Estimated by a model fitted to DFT

AlN (space group P63mc), vacancy-mediated Br diffusion, wurtzite, on N's site, paired with a vacancy of N, charge +1; ML-predicted HSE06; hopping barrier for long-range diffusion 5.06 eV
diamond-cubic germanium (space group Fd-3m, No. 227), vacancy-assisted diffusion of substitutional vanadium on Ge sites, q = -1; ML-estimated r2SCAN; migration barrier 1.44 eV
zinc-blende GaP, W substituting Ga and migrating via a Ga vacancy, q = -2; surrogate r2SCAN; diffusion barrier 2.49 eV
α-Al2O3, Li_Al–V_Al complex in charge state -5; ML-predicted r2SCAN; activation energy for migration 2.12 eV